According to ML-r²SCAN+rVV10 with HSE06 band edges, a Bi(01-12) contact to SnSe2 monolayer (remark: this method failed a lab check) has an electron injection barrier of 0.1 eV.

At the ML-r²SCAN with HSE06 band edges level, the interface between Pt3Sn and SiGe(110) (remark: this method failed a lab check) shows an electron injection barrier of 0.8 eV.